Approximate values from a learned model for real and hypothetical materials (not first-principles results):

We ran ML-r²SCAN+rVV10 with HSE06 band edges on hexagonal GaN(10-10) covered by hexagonal NbN(10-11) (remark: this method failed a lab check) and found that its electron barrier is 0.83 eV.
When AlGaAs2(100) [zincblende (110)] covered by ScPd3(110) is calculated with ML-r²SCAN+rVV10 with HSE06 band edges (remark: this method failed a lab check), the electron barrier is 1.08 eV.
When GdTaO4(010) covered by IrO2(110) is calculated with ML-r²SCAN+rVV10 with HSE06 band edges (remark: this method failed a lab check; 4f levels left out), the electron barrier is 2.91 eV.
When Fm-3m NdTe(100) on P21/c NdPO4(010) is calculated with ML-r²SCAN+rVV10 with HSE06 band edges (remark: this method failed a lab check; 4f levels left out), the electron barrier is 2.07 eV.
When Fm-3m Ag(111) on I4/mmm Rb2CaH4(001) is calculated with ML-r²SCAN+rVV10 with HSE06 band edges (remark: this method failed a lab check), the electron barrier is 1.28 eV.
When Si3Ge(210) [diamond structure (310)] covered by InBi(001) is calculated with ML-r²SCAN+rVV10 with HSE06 band edges (remark: this method failed a lab check), the electron barrier is 0.51 eV.
We ran ML-r²SCAN+rVV10 with HSE06 band edges on I41md NbAs(103) on F-43m SiC(110) (remark: this method failed a lab check) and found that its electron barrier is 0.52 eV.
When BaMg2Sb2(10-11) covered by Zn(0001) is calculated with ML-r²SCAN+rVV10 with HSE06 band edges (remark: this method failed a lab check), the electron barrier is 0.61 eV.
We ran ML-r²SCAN+rVV10 with HSE06 band edges on I41/amd Sn(101) on Fm-3m LiCl(100) (remark: this method failed a lab check) and found that its electron barrier is 4.02 eV.
When Fm-3m Th(100) on Pnna BiTaO4(010) is calculated with ML-r²SCAN+rVV10 with HSE06 band edges (remark: this method failed a lab check), the electron barrier is 0.68 eV.
When zinc-blende BSb(110) covered by Sn(100) is calculated with ML-r²SCAN+rVV10 with HSE06 band edges (remark: this method failed a lab check), the electron barrier is 1.26 eV.
We ran ML-r²SCAN+rVV10 with HSE06 band edges on Pm-3m MgAg(110) on P63mc ZnS(0001)A (remark: this method failed a lab check) and found that its electron barrier is 1.61 eV.
We ran ML-r²SCAN+rVV10 with HSE06 band edges on Pmmn Cu3Sn(100) on Imma Zn2SnO4(101) [spinel (111)] (remark: this method failed a lab check) and found that its electron barrier is 0.27 eV.
We ran ML-r²SCAN+rVV10 with HSE06 band edges on tetragonal HfO2(001) covered by NbIr(100) (remark: this method failed a lab check) and found that its electron barrier is 1.59 eV.
We ran ML-r²SCAN+rVV10 with HSE06 band edges on Bi12SiO20(110) covered by Al(100) (remark: this method failed a lab check) and found that its electron barrier is 0.92 eV.
We ran ML-r²SCAN+rVV10 with HSE06 band edges on Pm-3m Ti3AlN(100) on P63mc AlN(0001)A, fit 3 (remark: this method failed a lab check) and found that its electron barrier is 2.60 eV.
We ran ML-r²SCAN+rVV10 with HSE06 band edges on Bi2OS2(001) covered by CoPt(100) (remark: this method failed a lab check) and found that its electron barrier is -0.31 eV.
When LaRhO3(110) covered by Pb(110) is calculated with ML-r²SCAN+rVV10 with HSE06 band edges (remark: this method failed a lab check), the electron barrier is 0.76 eV.
When ScF3(100) covered by YMg(100) is calculated with ML-r²SCAN+rVV10 with HSE06 band edges (remark: this method failed a lab check), the electron barrier is 1.14 eV.
We ran ML-r²SCAN+rVV10 with HSE06 band edges on La2O2Se(0001) covered by TbHg(111) (remark: this method failed a lab check; 4f levels left out) and found that its electron barrier is 0.62 eV.
We ran ML-r²SCAN+rVV10 with HSE06 band edges on Sb2Se3(100) covered by TiN(100) (remark: this method failed a lab check) and found that its electron barrier is 0.01 eV.
We ran ML-r²SCAN+rVV10 with HSE06 band edges on BaZnOS(110) covered by SrPd5(10-10) (remark: this method failed a lab check) and found that its electron barrier is 2.04 eV.
We ran ML-r²SCAN+rVV10 with HSE06 band edges on Dy2O3(110) covered by Ag(111) (remark: this method failed a lab check; 4f levels left out) and found that its electron barrier is 2.51 eV.
When Fd-3m HfMo2(100) on Cmc21 Bi2SiO5(110) is calculated with ML-r²SCAN+rVV10 with HSE06 band edges (remark: this method failed a lab check), the electron barrier is 0.74 eV.
We ran ML-r²SCAN+rVV10 with HSE06 band edges on Al2Ge2O7(110) covered by cubic NbN(100), fit 2 (remark: this method failed a lab check) and found that its electron barrier is 1.06 eV.
We ran ML-r²SCAN+rVV10 with HSE06 band edges on KCl(100) covered by Cd(0001) (remark: this method failed a lab check) and found that its electron barrier is 2.69 eV.
When cubic C(111) covered by fcc Co(100), fit 4 is calculated with ML-r²SCAN+rVV10 with HSE06 band edges (remark: this method failed a lab check), the electron barrier is 4.45 eV.
When SrS(100) covered by NiGe(101) is calculated with ML-r²SCAN+rVV10 with HSE06 band edges (remark: this method failed a lab check), the electron barrier is 1.19 eV.
When Ta3N5(110) covered by MoP2(021) is calculated with ML-r²SCAN+rVV10 with HSE06 band edges (remark: this method failed a lab check), the electron barrier is 0.27 eV.
We ran ML-r²SCAN+rVV10 with HSE06 band edges on P63/mmc Hf(0001) on F-43m SiGe(110) (remark: this method failed a lab check) and found that its electron barrier is 0.62 eV.
We ran ML-r²SCAN+rVV10 with HSE06 band edges on Bi2MoO6(100) covered by Ta(100) (remark: this method failed a lab check) and found that its electron barrier is 0.26 eV.
When Sr3GaN3(0001) covered by TaN(11-20) [P-62m] is calculated with ML-r²SCAN+rVV10 with HSE06 band edges (remark: this method failed a lab check), the electron barrier is 0.20 eV.